# Surrogate-model predictions (not calculations)

Calculations on SbTa on top of a-ZrO2, with 2 interfacial O atoms per nm² with ML-DFT (r2SCAN) (remark: a learned potential made the glass) yield an unrelaxed work of separation of 1.68 J m-2.
With ML-DFT (r2SCAN), we obtain for CdMo on top of a-SiO2 (remark: a learned potential made the glass) an unrelaxed work of separation of 0.22 J m-2.
With ML-DFT (r2SCAN), we obtain for largely disordered W3Ca on top of a-HfO2, with 4.5 interfacial O atoms per nm² (remark: a learned potential made the glass) an unrelaxed work of separation of 3.32 J m-2.
With ML-DFT (r2SCAN), we obtain for Pb3Ti on top of a-HfO2 (remark: a learned potential made the glass) an unrelaxed work of separation of 0.90 J m-2.
With ML-DFT (r2SCAN), we obtain for crystalline Hf3TiN4 on top of a-ZrO2 (remark: a learned potential made the glass) an unrelaxed work of separation of 2.94 J m-2.
With ML-DFT (r2SCAN), we obtain for largely disordered Be3Tl on top of a-ZrO2, with 2 interfacial O atoms per nm² (remark: a learned potential made the glass) an unrelaxed work of separation of 3.35 J m-2.
With ML-DFT (r2SCAN), we obtain for crystalline Zr3HfN4 on top of a-HfO2 (remark: a learned potential made the glass) an unrelaxed work of separation of 2.23 J m-2.
With ML-DFT (r2SCAN), we obtain for crystalline TaZrN2 on amorphous SiO2 (remark: a learned potential made the glass) an unrelaxed work of separation of 0.64 J m-2.
With ML-DFT (r2SCAN), we obtain for CaSi3 on amorphous HfSiO4 (remark: a learned potential made the glass) an unrelaxed work of separation of 1.59 J m-2.
Calculations on crystalline TiPt on amorphous HfO2 with ML-DFT (r2SCAN) (remark: a learned potential made the glass) yield an unrelaxed work of separation of 3.77 J m-2.
With ML-DFT (r2SCAN), we obtain for crystalline CaNb on top of a-HfO2 (remark: a learned potential made the glass) an unrelaxed work of separation of 3.27 J m-2.
Calculations on Y3Mo on top of a-HfSiO4 with ML-DFT (r2SCAN) (remark: a learned potential made the glass) yield an unrelaxed work of separation of 2.96 J m-2.
With ML-DFT (r2SCAN), we obtain for W3Co on top of a-ZrO2, with 4.5 interfacial O atoms per nm² (remark: a learned potential made the glass) an unrelaxed work of separation of 3.21 J m-2.
Calculations on TcNb on top of a-HfSiO4 with ML-DFT (r2SCAN) (remark: a learned potential made the glass) yield an unrelaxed work of separation of 1.92 J m-2.
With ML-DFT (r2SCAN), we obtain for largely disordered Hf3Rh on top of a-ZrO2 (remark: a learned potential made the glass) an unrelaxed work of separation of 4.62 J m-2.
Calculations on crystalline Mo3Ni on top of a-Al2O3, with 2 interfacial O atoms per nm² with ML-DFT (r2SCAN) (remark: a learned potential made the glass) yield an unrelaxed work of separation of 2.09 J m-2.
With ML-DFT (r2SCAN), we obtain for crystalline Hf3TaN4 on top of a-HfO2 (remark: a learned potential made the glass) an unrelaxed work of separation of 1.41 J m-2.
Calculations on crystalline Zn3Ir on top of a-HfO2 with ML-DFT (r2SCAN) (remark: a learned potential made the glass) yield an unrelaxed work of separation of 1.35 J m-2.
Calculations on Cr3Nb on top of a-HfSiO4 with ML-DFT (r2SCAN) (remark: a learned potential made the glass) yield an unrelaxed work of separation of 1.91 J m-2.
With ML-DFT (r2SCAN), we obtain for crystalline RuTa on amorphous Al2O3 with 7 O/nm² between them (remark: a learned potential made the glass) an unrelaxed work of separation of 2.11 J m-2.
Calculations on Al3Ta on top of a-Al2O3, with 2 interfacial O atoms per nm² with ML-DFT (r2SCAN) (remark: a learned potential made the glass) yield an unrelaxed work of separation of 1.89 J m-2.
With ML-DFT (r2SCAN), we obtain for largely disordered Mg3Cu on top of a-Al2O3 (remark: a learned potential made the glass) an unrelaxed work of separation of 2.16 J m-2.
Calculations on Fe3Ir on top of a-Al2O3 with ML-DFT (r2SCAN) (remark: a learned potential made the glass) yield an unrelaxed work of separation of 1.97 J m-2.
With ML-DFT (r2SCAN), we obtain for CrNb on top of a-SiO2 (remark: a learned potential made the glass) an unrelaxed work of separation of 2.08 J m-2.
Calculations on Tc3Mo on amorphous HfSiO4 with ML-DFT (r2SCAN) (remark: a learned potential made the glass) yield an unrelaxed work of separation of 1.64 J m-2.
Calculations on crystalline Mo3ZrC4 on top of a-HfO2 with ML-DFT (r2SCAN) (remark: a learned potential made the glass) yield an unrelaxed work of separation of 1.62 J m-2.
Calculations on CoY on top of a-Al2O3 with ML-DFT (r2SCAN) (remark: a learned potential made the glass) yield an unrelaxed work of separation of 2.76 J m-2.
Calculations on largely disordered HfPt on top of a-ZrO2 with ML-DFT (r2SCAN) (remark: a learned potential made the glass) yield an unrelaxed work of separation of 4.46 J m-2.
With ML-DFT (r2SCAN), we obtain for Pt3Ir on top of a-HfO2 (remark: a learned potential made the glass) an unrelaxed work of separation of 1.56 J m-2.
With ML-DFT (r2SCAN), we obtain for largely disordered PtZr on top of a-Al2O3 (remark: a learned potential made the glass) an unrelaxed work of separation of 3.63 J m-2.
Calculations on IrNb on amorphous HfO2 with 2 O/nm² between them with ML-DFT (r2SCAN) (remark: a learned potential made the glass) yield an unrelaxed work of separation of 3.71 J m-2.
With ML-DFT (r2SCAN), we obtain for crystalline Ta3ZrN4 on top of a-Al2O3, with 4.5 interfacial O atoms per nm² (remark: a learned potential made the glass) an unrelaxed work of separation of 4.15 J m-2.